# Values estimated by a neural network for known or invented materials

When MnCu2F8 in I422 is calculated with ML-HSE06, the predicted band gap is 3.17 eV.
We ran ML-HSE06 on Re2Si3 in I4/mmm and found that its predicted band gap is 0.00 eV.
We ran ML-HSE06 on KTl2In3Se6 in C2/m and found that its predicted band gap is 1.05 eV.
We ran ML-HSE06 on CaMnBCO6 in P2_1 and found that its predicted band gap is 3.12 eV.
When Rb2Li2SnO4 in C2/m is calculated with ML-HSE06, the predicted band gap is 4.33 eV.
When CoSnTa2O8 in Cmcm is calculated with ML-HSE06, the predicted band gap is 3.42 eV.
When C8H10CaN4O8 in P-1 is calculated with ML-HSE06, the predicted band gap is 4.54 eV.
When Hg2CdBeTe4 in I-42m is calculated with ML-HSEsol, the predicted band gap is 1.11 eV.
We ran ML-HSE06 on Ag2MoSnO4 in C2221 and found that its predicted band gap is 0.20 eV.
We ran ML-HSE06 on CoRh3O6 in P-3m1 and found that its predicted band gap is 0.00 eV.
We ran ML-DD-r2SCANH with spin-orbit coupling on Ag2ZrS3 in Cmc2_1 and found that its predicted band gap is 1.99 eV.
We ran ML-HSE06 on Ba2Bi2TiNb2O12 in R-3m and found that its predicted band gap is 3.50 eV.
We ran ML-HSE06 on Li4PuCrS10 in Fm-3m and found that its predicted band gap is 0.79 eV.
We ran ML-DD-RSH-CAM with spin-orbit coupling on Fr3Th3AlTe6As3Au2 in P2_1 and found that its predicted band gap is 1.57 eV.
When AlGaSeS2 in Fmm2 is calculated with ML-HSE06+D3, the predicted band gap is 3.00 eV.
We ran ML-HSE06 on Li2MoTe3 in Pc and found that its predicted band gap is 0.54 eV.
We ran ML-HSE06 on Ni7Sn2SiP2 in I4/mmm and found that its predicted band gap is 0.00 eV.
We ran ML-HSE06 on ZnBeTe2 in I-42d and found that its predicted band gap is 2.75 eV.
We ran ML-HSE06 on (NO2)B2F7 in C2 and found that its predicted band gap is 5.94 eV.
We ran ML-HSE06 on Lu4ScCuO7 in P-1 and found that its predicted band gap is 2.98 eV.
We ran ML-HSE06 on Cs3SrNi2F9 in P-3m1 and found that its predicted band gap is 6.58 eV.
When CrMnAgO4 in P4_122 is calculated with ML-HSE06, the predicted band gap is 2.07 eV.
When KLi3WO5 in P-1 is calculated with ML-HSE06, the predicted band gap is 5.48 eV.
When RbGdPdO3 in C2/m is calculated with ML-HSE06, the predicted band gap is 2.28 eV.